Estimated by a model fitted to DFT

{"formula": "film of I4/mcm W2B(001) on Fm-3m Na2S(111)", "xc": "estimated r²SCAN+rVV10", "remark": "this method failed a lab check: work of separation", "work of separation per unit area [J m-2]": 0.8}
{"formula": "film of Pm-3m NdHg(110) on P213 RhSi(110)", "xc": "estimated r²SCAN+rVV10", "work of separation per unit area [J m-2]": 2.5}
{"formula": "film of Pnma Ca2Sn(001) on Pnma YFeO3(100)", "xc": "estimated r²SCAN+rVV10", "work of separation per unit area [J m-2]": 2}
{"formula": "Ag(001) on BaO-ended BaSnO3(001) (cubic perovskite structure)", "xc": "estimated r²SCAN+rVV10", "remark": "this method failed a lab check: a work of adhesion's change between two substrates", "interface separation energy [J m-2]": 0.6}